{"compound": "Au2ZnSiTeS3", "space_group": "Cm", "system": "Zn vacancy", "method": "ML-r2SCAN with HSE06 band edges", "remark": "further charges may be stable", "acceptor ionization energy (0/-1) [eV]": 0.08}
{"compound": "Ca5SeS4", "space_group": "C2/m", "system": "Se vacancy", "method": "ML-HSE06", "remark": "further charges may be stable", "acceptor ionization energy (0/-1) [eV]": 3.54}
{"compound": "KS2O3", "space_group": "Cc", "system": "interstitial H", "method": "ML-r2SCAN with HSE06 band edges", "remark": "further charges may be stable", "acceptor ionization energy (0/-1) [eV]": 2.63}
{"compound": "Pb2Ga2O5", "space_group": "Ima2", "system": "Pb on Ga's site", "method": "ML-r2SCAN with HSE06 band edges", "remark": "further charges may be stable", "acceptor ionization energy (0/-1) [eV]": 1.07}
{"compound": "BaP3", "space_group": "C2/m", "system": "C on P's site", "method": "ML-r2SCAN+rVV10 with HSE06 band edges", "remark": "further charges may be stable", "acceptor ionization energy (0/-1) [eV]": 0.79}
{"compound": "Cu2GaAlTe4", "space_group": "I-4", "system": "C replacing Te (C_{Te})", "method": "ML-HSE06", "remark": "further charges may be stable", "acceptor ionization energy (0/-1) [eV]": 0.11}
{"compound": "AgMg2GaSe4", "space_group": "I-42m", "system": "N replacing Se (N_{Se})", "method": "ML-r2SCAN with HSE06 band edges", "remark": "further charges may be stable", "acceptor ionization energy (0/-1) [eV]": 0.56}
{"compound": "AgVO3·H2O", "space_group": "Pnma", "system": "W on V's site", "method": "ML-r2SCAN+rVV10 with HSE06 band edges", "remark": "further charges may be stable", "acceptor ionization energy (0/-1) [eV]": 2.97}